Estimates from a network trained on simulations:

We ran ML-r²SCAN, quasi-harmonic to first order on Zn4NiS5 (space group C2) and found that its mean linear thermal expansion at 300 K by r2SCAN is 7.2 10⁻⁶/K.
When single-layer zirconium nitride chloride supported on Nb2CS2 is calculated with ML-r²SCAN+rVV10 with HSE06 band edges (remark: this method failed a lab check), the electron barrier is 1.11 eV.
When Sn3Ta4O12F2 (space group P2_1/m) is calculated with ML-DFT (r2SCAN), the electronic permittivity by r2SCAN is 5.23.
We ran ML-r²SCAN+rVV10 with HSE06 band edges on cubic lead titanate (100) grown on orthorhombic HfGeTe4 (010) and found that its valence offset (film less substrate) is -1.28 eV.
We ran an ML model of a learned potential on amorphous Si37S63 (at.%) and found that its density is 1.79 g/cm³.
We ran ML-DFT (r2SCAN) on Hf2(CN2)F6 (space group P4/mbm) and found that its energy of formation is -2.92 eV/atom.
When KNaLi2Mg2Si2S8 (space group Pca21) is calculated with ML-DFT (r2SCAN), the electronic permittivity by r2SCAN is 3.69.
We ran ML-r²SCAN with HSE06 band edges on Se on the Zn site (SeZn) in Zn3BeSe4 (space group P-43m) (in the growth that favours it most) (remark: further charges may be stable) and found that its formation energy with Fermi level in mid gap is 1.85 eV.
When KNbO3/NaTa0.5Nb0.5O3 on La0.5Bi0.5Al0.5Sc0.5O3(001) is calculated with an ML model of a dielectric-dependent hybrid + spin-orbit coupling (remark: this method failed a lab check), the hole barrier from the first layer into the second is 0.20 eV.
We ran ML-hybrid DFT (HSE06) on the (010) surface of Cs3Nd7InS7I11 (space group P21/c) (from the bulk band edges) (remark: 4f levels left out) and found that its ionization energy is 5.24 eV.
When Ti3Ni2Pt (space group P2/m) is calculated with ML-DFT (r2SCAN), the shear modulus is 61 GPa.
We ran ML-r²SCAN+rVV10 on amorphous Sb21Si6Se73 (remark: a learned potential made the glass) and found that its Young's modulus is 16.5 GPa.
When Ca5Si3 on top of zinc selenide (001) is calculated with ML-DFT (r2SCAN), the interface energy is -1.71 J/m².
When orthorhombic chromium sulfide bromide (001) covered by titanium disilicide (010) [Cmcm] is calculated with ML-r²SCAN+rVV10 (remark: this method failed a lab check), the work of separation is 0.98 J/m².
When a (10-11) slab of NaGdTe2 (space group R-3m) (from the bulk band edges) is calculated with ML-r²SCAN+rVV10, the ionization energy is 4.90 eV.
When Au2Pb on top of cadmium selenide (000-1) is calculated with ML-DFT (r2SCAN), the interface energy is 0.22 J/m².
We ran ML-DFT (r2SCAN) on LaYNi2In4 (space group Amm2) and found that its estimated band gap is 0.00 eV.
We ran an ML model of a dielectric-dependent hybrid + spin-orbit coupling on PbTiO3/K0.5Ag0.5Ta0.75Sb0.25O3 on SrTiO3(001) (remark: this method failed a lab check) and found that its electron barrier from the first layer into the second is 0.36 eV.
We ran ML-HSE06 + spin-orbit coupling on the In0.375Al0.4375Ga0.1875As/In0.25Al0.75As0.5625Sb0.4375 interface (substrate: InAs(110)) (remark: this method failed a lab check) and found that its hole barrier from the first layer into the second is -0.13 eV.
When single-layer h-BN supported on ruthenium (0001) is calculated with ML-r²SCAN+rVV10 with HSE06 band edges (remark: this method failed a lab check), the electron barrier is 2.88 eV.
We ran ML-hybrid DFT (HSE06) on Ge on S's site in La3AgGeS7 (space group P63) (remark: further charges may be stable) and found that its transition level above valence band (0/-1) is 1.84 eV.
We ran ML-DFT (r2SCAN) on Ba2Rh4Sn3Bi (space group P-4m2) and found that its bulk modulus is 87 GPa.
When PbZrN2 (space group R-3m) is calculated with ML-optB86b-vdW, the energy of formation is -0.82 eV/atom.
When Ti3Ir on GaN(000-1) is calculated with ML-r²SCAN with HSE06 band edges (remark: this method failed a lab check), the electron barrier is 0.75 eV.